# Output of a DFT surrogate for possibly hypothetical materials (not simulated directly)

We ran ML-DD-RSH-CAM with spin-orbit coupling on hexagonal AlMnY3S7 (space group P6_3, no. 173) and found that its estimated electronic band gap is 3.24 eV.

When the interface of LaScO3 with La0.5Y0.5ScO3 (substrate: SrTiO3(001)) is calculated with an ML model of a dielectric-dependent hybrid+SOC (remark: this method failed a lab check), the valence-band edge of the first layer above that of the second layer is 0.01 eV.

When hexagonal ZnFeTa (space group P6_3/mmc, no. 194) is calculated with ML-DFT (r2SCAN), the bare plasma frequency ω_pl is 3.24 eV.

We ran ML-r²SCAN with HSE06 band edges on MnSi on AlN(10-10) (remark: this method failed a lab check) and found that its electron injection barrier is 2.51 eV.

When Fe2Ni8Ge (space group C2/m) is calculated with ML-DFT (r2SCAN), the bare plasma frequency ω_pl is 4.61 eV.

We ran ML-hybrid DFT (HSE06) on trigonal SnRbZnCl5 (space group P3m1, no. 156) and found that its estimated electronic band gap is 3.92 eV.

When cubic PdNi4Ti (space group F-43m, no. 216) is calculated with ML-DFT (r2SCAN), the modulus of rigidity (G) is 105 GPa.

We ran ML-r²SCAN+rVV10 on SiO2(100) (P4_12_12) on top of monoclinic Zn3Mo2O9(001), fit 3 (remark: this method failed a lab check) and found that its work of separation W_sep is 2.09 J/m^2.

We ran ML-r²SCAN+rVV10 with HSE06 band edges on the interface between Na(110) and zinc blende-type BN(110) and found that its electron injection barrier is 1.45 eV.

When La vacancy in BaLaSb2S6 (space group P21/c) is calculated with ML-r²SCAN with HSE06 band edges (remark: further charges may be stable), the (0/1-) CTL above the VBM is 0.27 eV.

We ran ML-DFT (r2SCAN) on the dilute limit of Sn doping in hexagonal aluminum (Al) (space group P6_3/mmc, no. 194) and found that its E_sol relative to the pure solute element is 1.09 eV.

When rhombohedral Al4Ir3 (space group R-3m, no. 166) is calculated with ML-DFT (r2SCAN), the E_f is -0.89 eV atom⁻¹.

When Li-doped hcp-Co at 750 K is calculated with ML-DFT (r2SCAN), the GB segregation free energy is -0.19 eV.

We ran ML-HSE06, on the structure from r²SCAN+U on rhombohedral Ni3Gd2Sr3H2O10 (space group R3m, no. 160) and found that its electronic contribution to the relative permittivity at the HSE06 level is 3.99.

When the O_i defect in rhombohedral Mg2HgO3 (space group R-3m, no. 166) is calculated with ML-r²SCAN with HSE06 band edges (remark: further charges may be stable), the (1+/0) CTL above the VBM is 0.72 eV.

When amorphous Ag17In29Se54 is calculated with ML-r²SCAN with HSE06's shift (remark: a learned potential made the glass; this method failed a lab check), the estimated band gap energy by the Tauc method is 1.04 eV.

We ran ML-r²SCAN+rVV10 on non-crystalline WGeTe (atomic ratio W:Ge:Te = 30:53:17) (remark: a learned potential made the glass) and found that its mass per unit volume is 8.96 g/cm^3.

We ran ML-DFT (r2SCAN) on orthorhombic Ga3AuTi2 (space group Imm2, no. 44) and found that its E_f is -0.43 eV atom⁻¹.

We ran ML-r²SCAN+U on the (101) surface plane of triclinic Y2CoSe2O14Te2 (space group P-1, no. 2) (from the bulk band edges) and found that its VBM depth below vacuum is 6.81 eV.

When the Co_S defect in monoclinic Al2Cu2Te3S (space group C2, no. 5) is calculated with ML-hybrid DFT (HSE06) (remark: further charges may be stable), the (0/1-) CTL above the VBM is 0.93 eV.

We ran ML-r²SCAN with HSE06 band edges on Y on Mo's site in Y36W5MoO72 (space group P-1) (in the growth that favours it most) (remark: further charges may be stable) and found that its formation energy with the Fermi level at midgap is 1.96 eV.

We ran ML-hybrid DFT (HSE06) on CrHf2F11 (space group Ibam) and found that its estimated electronic band gap is 5.17 eV.

We ran ML-r²SCAN+rVV10 on I4/mmm In(110) on Fd-3m PrMg2(100) (remark: this method failed a lab check) and found that its work of separation W_sep is 1.93 J/m^2.

When the (0001) surface of Sr4Sc18Ag3Ir15Pd2 (space group R-3m) is calculated with ML-DFT (r2SCAN), the electron work function is 2.57 eV.

We ran ML-r²SCAN+rVV10 on the interface between TiN(001) and PtCoO2(01−12) (remark: this method failed a lab check) and found that its work of separation W_sep is 2.16 J/m^2.

When monolayer GaS supported on PdBi2 is calculated with ML-r²SCAN+rVV10 with HSE06 band edges (remark: this method failed a lab check), the electron injection barrier is 0.38 eV.

When Ni(001) on LiYF4(101) (scheelite structure) is calculated with ML-r²SCAN+rVV10 (remark: this method failed a lab check), the work of separation W_sep is 0.63 J/m^2.

We ran ML-hybrid DFT (HSE06) on LaSiAsO6 (space group P-31c) and found that its estimated electronic band gap is 6.23 eV.

When La0.5Bi0.5ScO3/CaSnO3 on PbZr0.25Sn0.75O3(001) is calculated with an ML model of a dielectric-dependent hybrid+SOC (remark: this method failed a lab check), the conduction-band edge of the second layer above that of the first layer is -0.82 eV.

When monolayer SnSe on Pb(100) is calculated with ML-r²SCAN+rVV10 with HSE06 band edges (remark: this method failed a lab check), the electron injection barrier is 0.65 eV.

We ran ML-RPBE on the (010) surface plane of orthorhombic InZn3Sr2 (space group Fmmm, no. 69) and found that its RPBE adsorption energy of C is 3.00 eV.

We ran an ML model of a dielectric-dependent hybrid+SOC on the interface of β-(Al0.375Ga0.625)2O3 with β-(Al0.625Ga0.375)2O3 (substrate: β-Al0.5Ga1.5O3(−201)) (remark: this method failed a lab check) and found that its conduction-band edge of the second layer above that of the first layer is 0.46 eV.